Properties predicted by machine learning for real and hypothetical materials

ML-r2SCAN+rVV10 with HSE06 band edges run on thallium(0001)/scheelite-structured calcium tungstate (112) interface finished: electron Schottky barrier = 0.93 eV
ML-r2SCAN with hybrid band edges run on gallium nitride/amorphous Nb₀.₉Zr₀.₁O₂.₄₅ interface (remark: a learned potential made the glass; this method failed a lab check) finished: CBM of Nb₀.₉Zr₀.₁O₂.₄₅ relative to GaN = 0.80 eV